Estimates, from a fitted model

# ML-estimated static dielectric constant ε_s; ML-estimated incompressibility [GPa]; ML-estimated atomic volume Ω [Å³]; ML-estimated highest phonon frequency [cm^-1]; ML-estimated Debye temperature [K]
Cs$_3$Al$_6$Os$_2$Cl$_5$O$_{12}$ is 5.7, 37.2, 19.30, 964, 280
ScTaCo$_2$O$_6$ is 19, 182, 10.90, 770, 490
GdCrTeS6 is 15, 42.3, 22.0, 428, 260
F (Cmce, #64) is 2.7, 3.89, 15.27, 1147, 150
WCl$_4$ is 5.1, 19.0, 24.2, 434, 160
Fe2Ni2O5 is 14, 183, 10.10, 621, 530
ZnIrF6 is 5.5, 25.9, 12.75, 643, 240
Ba4ErB3O10 is 12, 77, 15.04, 1306, 340
Rb$_2$PbP$_4$O$_{12}$ (I$\bar{4}$, #82) is 10, 32.9, 15.59, 1181, 300
K4Na3AlAs2O10 is 7.7, 46.6, 15.02, 895, 370
BaYCrO4 is 16, 131, 13.69, 662, 460
KCoTe2O6 is 10, 40.4, 15.49, 777, 270
Mn$_{0.9}$Sn$_{0.1}$Se is 17, 50.0, 22.4, 220, 230
GeNbO$_6$Y is 18, 169, 11.83, 855, 510
BaLa$_7$Mg$_5$Sb$_3$O$_{24}$ is 19, 139, 13.03, 711, 470
MgZn$_2$Si$_2$O$_7$ is 7.3, 115, 12.05, 1016, 500